Neural-network predictions for possibly hypothetical materials (not simulated directly).

When monoclinic Cu₂Zn(AsO₄)(OH)₃·2H₂O (space group P2₁/c, No. 14) is calculated with ML-r²SCAN, the average electron effective mass is 19.7 m_0.
We ran ML-r²SCAN on Sc4Ag2MnIn (space group R-3m) and found that its shear modulus μ is 33.2 GPa.
We ran ML-DD-RSH-CAM on C incorporated on the P sublattice in rhombohedral ZnAlPSe (space group R3m, No. 160) (remark: further charges may be stable) and found that its (0/−1) defect level above the top of the valence band is 0.12 eV.
We ran ML-r2SCAN+rVV10 on trigonal RbTlPaBr₆ (space group P3̄1c, No. 163) and found that its ΔH_f is -1.61 eV atom⁻¹.
We ran ML-r²SCAN on tetragonal K₃BaSn₂Ge₆Bi₈ (space group I4mm, No. 107) and found that its plasma frequency is 3.41 eV.
When amorphous Te81Nb19 oxide is calculated with ML-r2SCAN+rVV10 (remark: a learned potential made the glass), the Young modulus is 51.1 GPa.
When Pt(001) on HfC(001) (rock salt structure) is calculated with ML-r2SCAN+rVV10 (remark: this method failed a lab check), the ideal work of separation is 3.70 J/m².
We ran ML-r²SCAN on monoclinic W₂₃Rh₄₈Si (space group Pm, No. 6) and found that its predicted band gap E_g is 0.00 eV.